{"compound": "YCo2SiC", "space_group": "Cmcm", "system": "C and Si on each other's sites, charge: 0", "method": "ML-r²SCAN", "E_f (close antisite pair) [eV]": 3.5}
{"compound": "Ba3ZnGe2", "space_group": "Pnma", "system": "Ba–Ge exchange defect, charge: 0", "method": "ML-r²SCAN", "E_f (close antisite pair) [eV]": 3.2}
{"compound": "In4GeSb2Te", "space_group": "I-42m", "system": "Sb–Te exchange defect, charge: 0", "method": "ML-r²SCAN+rVV10", "E_f (close antisite pair) [eV]": 0.0}
{"compound": "Gd2Si2O7", "space_group": "C2/m", "system": "Si–Gd exchange defect, charge: 0", "method": "ML-r²SCAN", "E_f (close antisite pair) [eV]": 4.6}
{"compound": "Hf2B2N", "space_group": "P-6m2", "system": "N–Hf exchange defect, charge: 0", "method": "ML-r²SCAN", "E_f (close antisite pair) [eV]": 12.6}
{"compound": "CrPd6Cu", "space_group": "P4/mmm", "system": "Cu–Pd exchange defect, charge: 0", "method": "ML-r²SCAN", "E_f (close antisite pair) [eV]": 0.0}
{"compound": "C26H36N2O10Zn", "space_group": "C2", "system": "N–O exchange defect, charge: 0", "method": "ML-r²SCAN+rVV10", "E_f (close antisite pair) [eV]": 1.8}
{"compound": "SrBi2O4", "space_group": "C2/m", "system": "Sr–Bi exchange defect, charge: 0", "method": "ML-r²SCAN+rVV10", "E_f (close antisite pair) [eV]": 1.2}
{"compound": "NiPd3Si4", "space_group": "P2_1/m", "system": "Ni–Pd exchange defect, charge: 0", "method": "ML-r²SCAN", "E_f (close antisite pair) [eV]": 0.0}
{"compound": "Hf3Ba4Ge2", "space_group": "P-62m", "system": "Ba–Ge exchange defect, charge: 0", "method": "ML-r²SCAN", "E_f (close antisite pair) [eV]": 2.6}
{"compound": "La2Gd2Cu2TiO10", "space_group": "P21/c", "system": "Gd and Ti on each other's sites, charge: 0", "method": "ML-r²SCAN+U", "E_f (close antisite pair) [eV]": 1.9}
{"compound": "Y2TiSnO6", "space_group": "Ima2", "system": "Y–Sn exchange defect, charge: 0", "method": "ML-r²SCAN", "E_f (close antisite pair) [eV]": 1.1}
{"compound": "NaPb2OsO6", "space_group": "P21/c", "system": "Os and Pb on each other's sites, charge: 0", "method": "ML-r²SCAN", "E_f (close antisite pair) [eV]": 3.2}
{"compound": "BaAg4Sb2", "space_group": "R-3m", "system": "Ag and Sb on each other's sites, charge: 0", "method": "ML-r²SCAN", "E_f (close antisite pair) [eV]": 1.5}
{"compound": "K4Sc3US8", "space_group": "R-3m", "system": "K and U on each other's sites, charge: 0", "method": "ML-r²SCAN", "E_f (close antisite pair) [eV]": 1.6}
{"compound": "CoCu", "space_group": "Cmcm", "system": "Co–Cu exchange defect, charge: 0", "method": "ML-r²SCAN", "E_f (close antisite pair) [eV]": 0.1}
{"compound": "URuB4", "space_group": "Cmmm", "system": "Ru–B exchange defect, charge: 0", "method": "ML-r²SCAN", "E_f (close antisite pair) [eV]": 3.3}
{"compound": "Zr15Sc5In4Cu4Ge12", "space_group": "R-3m", "system": "In and Sc on each other's sites, charge: 0", "method": "ML-r²SCAN", "E_f (close antisite pair) [eV]": 1.6}
{"compound": "ScFe6Ge6", "space_group": "Amm2", "system": "Fe–Ge exchange defect, charge: 0", "method": "ML-r²SCAN", "E_f (close antisite pair) [eV]": 1.9}
{"compound": "Y2MoTe3O12", "space_group": "Pnma", "system": "Mo–Te exchange defect, charge: 0", "method": "ML-r²SCAN+rVV10", "E_f (close antisite pair) [eV]": 1.3}
{"compound": "TaPd3", "space_group": "Pmmn", "system": "Pd and Ta on each other's sites, charge: 0", "method": "ML-r²SCAN", "E_f (close antisite pair) [eV]": 1.7}
{"compound": "Fe3Al", "space_group": "P6_3/mmc", "system": "Fe–Al exchange defect, charge: 0", "method": "ML-r²SCAN", "E_f (close antisite pair) [eV]": 0.9}
{"compound": "HfVAu2", "space_group": "P4mm", "system": "Hf–V exchange defect, charge: 0", "method": "ML-r²SCAN", "E_f (close antisite pair) [eV]": 0.2}
{"compound": "CsNdTe7Ru7S9", "space_group": "C2/c", "system": "Ru–S exchange defect, charge: 0", "method": "ML-r²SCAN", "E_f (close antisite pair) [eV]": 3.6}
{"compound": "CaLa2Ni9", "space_group": "R-3m", "system": "Ca–La exchange defect, charge: 0", "method": "ML-r²SCAN", "E_f (close antisite pair) [eV]": -0.1}
{"compound": "La4Mg6Ni3Ag", "space_group": "P2_1", "system": "Ag–Ni exchange defect, charge: 0", "method": "ML-r²SCAN", "E_f (close antisite pair) [eV]": 0.2}
{"compound": "Nb2OAs", "space_group": "P63/mmc", "system": "As and Nb on each other's sites, charge: 0", "method": "ML-r²SCAN", "E_f (close antisite pair) [eV]": 5.7}
{"compound": "Pt3Sn", "space_group": "Pm-3m", "system": "Pt and Sn on each other's sites, charge: 0", "method": "ML-r²SCAN", "E_f (close antisite pair) [eV]": 2.0}
{"compound": "Rb3Bi2Cl9", "space_group": "P-3m1", "system": "Bi and Rb on each other's sites, charge: 0", "method": "ML-r²SCAN+rVV10", "E_f (close antisite pair) [eV]": 2.3}
{"compound": "ordered Cd0.5Mg0.5Se", "space_group": "Pmc2_1", "system": "Cd–Mg exchange defect, charge: 0", "method": "ML-r²SCAN", "E_f (close antisite pair) [eV]": 0.0}
{"compound": "BaAu2Pt", "space_group": "Cmcm", "system": "Au–Ba exchange defect, charge: 0", "method": "ML-r²SCAN", "E_f (close antisite pair) [eV]": 2.6}
{"compound": "InWO4", "space_group": "Cmmm", "system": "In–W exchange defect, charge: 0", "method": "ML-r²SCAN+U", "E_f (close antisite pair) [eV]": 1.2}